Estimates for ideal, clean interfaces

| compound | method | remark | work of separation W$_{sep}$ [J/m²] |
|---|---|---|---|
| β-Co (100)/monoclinic ZrS$_{3}$ (001) interface | ML-estimated r2SCAN+rVV10 | this method failed a lab check: work of separation | 2.1 |